Properties predicted by machine learning for real and hypothetical materials (not simulated directly)

[ML-r2SCAN+U] Li4Mn3Ti5O16 [P21]: bulk modulus = 122 GPa
[ML-r2SCAN+rVV10 with HSE06 band edges] TiSi(210)/ErNiSb(100) contact (remark: this method failed a lab check; 4f levels left out): n-type Schottky barrier = 0.18 eV
[ML-r2SCAN+rVV10 with HSE06 band edges] P63/mmc NiAs(10-11) on P-3m1 AgScSe2(0001) (remark: this method failed a lab check): n-type Schottky barrier = 0.87 eV
[ML-DFT-r2SCAN] Ce2ZnSn7 [P4mm], (101) facet: surface energy σ = 0.57 J m-2
[ML-r2SCAN+rVV10, quasi-harmonic to first order] Ti2Cd2C3 [P-3m1]: r2SCAN-calculated average linear thermal expansivity at room temperature = 11.6 ppm/K
[ML-DFT-r2SCAN] WCrP2 [Imm2]: ΔEf = -0.42 eV per atom
[an ML model of a learned potential] amorphous Al2O3-Y2O3-SrO (molar ratio 78.1:12.4:9.5): mass per unit volume = 3.36 g cm⁻³
[ML-DFT-HSE06] orthorhombic Ca2Ge, samarium atom occupying a calcium lattice site (remark: further charges may be stable; 4f levels left out): (0/1+) donor level above the valence band = 0.71 eV